Estimated by a model fitted to DFT

β-Ga2O3, substitutional Te on the O sublattice beside Mn in place of one Ga atom by ML-estimated HSE06 → binding energy (positive if they attract) (Mn_Ga(0) + Te_O(0) → Mn_Ga–Te_O(0)) 0.44 eV
Hf0.5Zr0.5O2 in hafnia's polar orthorhombic form, with Hf and Zr in alternate (001) planes, Be replacing a Zr atom paired with Mg at a Hf site by ML-estimated HSE06 → stabilization energy of the pair in Be_Zr(0) + Mg_Hf(0) → Be_Zr–Mg_Hf(0) 1.89 eV
ceria (CeO2) (Fm-3m), Si atom occupying a Ce site next to a F interstitial by surrogate HSE06 → binding energy in the neutral charge state 0.7 eV
ZrO2 (P21/c), vacancy-mediated Ca diffusion, monoclinic, on Zr's site, paired with a vacancy of Zr, charge -6 by ML-estimated r2SCAN → migration enthalpy 2.51 eV